Machine-learning estimates, not calculations

| compound | symmetry | system | functional | result |
|---|---|---|---|---|
| silicon | - | Bi_Si substitutional defect in the first coordination shell of Ag substituting for Si | ML-predicted HSE06 | fixed-charge binding energy (q = +1) 0.38 eV |
| sinoite (Si2N2O) | - | first-neighbour pair formed by the P_O substitutional defect and the Ti-on-Si substitution | surrogate HSE06 | binding energy when E_F lies at the conduction band's bottom -0.84 eV |
| 3C-SiC | F-43m | Ge_Si substitution paired with a H_i interstitial | ML-estimated HSE06 | fixed-charge binding energy (q = -1) -0.09 eV |
| A-type La2O3 | - | 1NN complex of Sr at a site normally held by La with Nb occupying one La site | estimated HSE06 | energy lowering upon pairing, Nb_La(0) + Sr_La(-1) → Nb_La–Sr_La(-1) 0.17 eV |
| alpha-quartz GeO2 | - | Ca_Ge substitution next to Mo replacing a Ge atom | ML-HSE06 | complex binding energy, Ca_Ge(0) + Mo_Ge(+2) → Ca_Ge–Mo_Ge(+2) 1.12 eV |
| monoclinic ZrO2 | - | Be on the Zr site next to Mo at a Zr site | surrogate HSE06 | binding energy (positive if they attract) (Fermi level at mid-gap) 1.24 eV |
| crystalline InGaZnO4, with Ga and Zn ordered in rows | - | extra Na atom between lattice sites in the first coordination shell of the Ag-on-In substitution | ML-HSE06 | association energy for Ag_In(-1) + Na_i(+1) → Ag_In–Na_i(0) 0.75 eV |
| hafnon, HfSiO4 | - | F_i interstitial beside Ga on the Hf site | ML-HSE06 | binding energy for E_F pinned at the valence band's top 0.73 eV |
| zinc-blende InP | F-43m | C atom at an interstitial site beside a missing P atom | ML-predicted HSE06 | binding energy (positive if they attract) (v_P(+1) + C_i(-1) → v_P–C_i(0)) 2.17 eV |
| C | Fd-3m | Si atom occupying a C site paired with a Sn atom occupying a C site | surrogate HSE06 | binding energy of the complex formed via Si_C(0) + Sn_C(0) → Si_C–Sn_C(0) -3.18 eV |
| wurtzite GaN | - | Ag on Ga's site next to interstitial Ga | ML-predicted HSE06 | binding energy for E_F pinned at the conduction band's bottom 2.11 eV |
| β-Ga2O3 | - | Mg_Ga-Na_Ga pair | ML-estimated HSE06 | fixed-charge binding energy for Mg_Ga(-1) + Na_Ga(-2) → Mg_Ga–Na_Ga(-3) -0.87 eV |
| cuprite (Cu2O) | - | nearest-neighbor pair of S in place of one O atom and a Cl_O substitution | estimated HSE06 | binding energy of the -1 complex -0.07 eV |
| β-Si3N4 | - | P_N-Li_i complex | ML-predicted HSE06 | binding energy for all-neutral constituents 0.8 eV |
| polar orthorhombic HfO2 | - | single Ni interstitial next to F at an interstitial site | ML-HSE06 | binding energy for F_i(-1) + Ni_i(+2) → F_i–Ni_i(+1) 0.69 eV |
| cubic Y2O3 | - | F substituting for O immediately neighbouring Sr at a site normally held by Y | ML-predicted HSE06 | neutral complex dissociation energy 5.1 eV |